A fitted model's guesses for known or invented materials (not simulated directly).

crystal	space group	theory	remark	result
Li₄TiIn₂PdSe₈	Pnma	ML-DFT-HSE06	-	estimated E_gap 1.67 eV
tetragonal AgAuF₄(112)/rhombohedral KPrTe₂(0001) stack	-	ML-r2SCAN+rVV10	this method failed a lab check	work of separation per unit area 0.82 J/m^2
CdV/a-HfSiO₄ interface	-	ML-DFT-r2SCAN	a learned potential made the glass; this method failed a lab check	effective work function (EWF) 4.00 eV
monolayer PtTe2 on Pt(110)	-	ML-r2SCAN+rVV10	-	work per unit area to rigidly separate the interface 2.17 J/m^2
B₁₄H₁₄N₄O₄	P1̄	ML-r2SCAN+rVV10	-	formation energy from the elements -0.52 eV atom⁻¹
monoclinic ZrO₂(111̄)/monoclinic ScAl₃N₄(010) [wurtzite (11-20)] heterointerface, fit 2	-	ML-r2SCAN+rVV10 with HSE06 band edges	-	valence band offset (ZrO₂ relative to ScAl₃N₄) -1.09 eV
a-SiO₂/a-HfO₂ heterostructure with a ternary oxide interlayer of 75 cation% Nd and 25 cation% Sc	-	ML-DFT-r2SCAN	a learned potential made the glass; this method failed a lab check; the HfO2 is largely crystalline	threshold-voltage change (ΔV_TH) -0.492 V
Gd₂V₁₄NiP₁₀	Fd3̄m	ML-DFT-PBEsol	-	bulk elastic modulus 189 GPa
Li₄Be₃Ta₃O₁₂Cl	P4̄3n	ML-r2SCAN+U	-	static relative permittivity 6.9
Ti₅SnAs₂	I4/mcm	ML-DFT-r2SCAN	-	bulk elastic modulus 136 GPa
Rb₂LiBiO₃	P2₁/m	ML-DFT-HSE06	-	estimated E_gap 3.83 eV
Ti₂TaS₆	P2₁/c	ML-r2SCAN+rVV10	-	formation energy from the elements -1.41 eV atom⁻¹